Surrogate-model predictions

At the ML-estimated r2SCAN+rVV10 level, the Al(001)/HfSi₂(101) interface (remark: this method has passed no lab check, and failed one on pairs that react) shows an ideal work of separation (W_sep) of 2.07 J/m².